- tetragonal TaO2(100)/sillenite-type Bi12SiO20(110): ML-r²SCAN+rVV10 with HSE06 band edges (remark: this method failed a lab check) electron barrier 0.58 eV
- orthorhombic As2 B3 P1 [Imm2, no. 44], (010) face: an ML model of the study of adsorption in HSE06 (starting from r²SCAN's structures) adsorption energy of S by HSE06 -0.45 eV
- monoclinic As2 Ba3 Se8 [P21/c, no. 14], substitutional H on the Se site: ML-DD-RSH-CAM (remark: further charges may be stable) transition level above valence band (+1/0) 1.17 eV
- non-crystalline Te-Sb-Se (27 at.% Sb and 22 at.% Se, balance Te): ML-r²SCAN+rVV10 (remark: a learned potential made the glass) formation energy -0.02 eV/atom
- R-3m KHoS2(0001) on P63/mmc BN(0001): ML-r²SCAN+rVV10 (remark: this method failed a lab check) work of separation 0.19 J/m²
- Hf2Ni–InP(110) interface: ML-r2SCAN interface energy -0.53 J/m²
- bilayer VI2: ML-r²SCAN+rVV10 (remark: this method failed a lab check) work of separation 0.206 J/m²
- non-crystalline SiAlBON (22 at.% Si, 10.1 at.% Al, 5.2 at.% B, 53.9 at.% O and 8.8 at.% N): ML-r²SCAN+rVV10 (remark: a learned potential made the glass) density 2.44 g/cm³
- GaAs–ZnS0.375Se0.3125Te0.3125 heterointerface (substrate: AlP0.75Sb0.25(001)): ML-HSE06 + SOC (remark: this method failed a lab check) hole barrier from the first layer into the second 0.50 eV
- triclinic Cu2 K2 Se4 U1 [P1, no. 1], vacant K site, defect formation energy minimized over growth conditions: ML-r²SCAN+rVV10 with HSE06 band edges (remark: further charges may be stable) formation energy with Fermi level in mid gap 0.12 eV
- monoclinic Al1 Na4 Se3 [P2, no. 3]: ML-r²SCAN+rVV10 estimated band gap 2.02 eV
- Al0.625In0.375N–In0.1875Al0.6875Ga0.125N heterointerface (substrate: In0.125Al0.875N(10−10)): ML-HSE06 + SOC (remark: this method failed a lab check) electron barrier from the first layer into the second 0.59 eV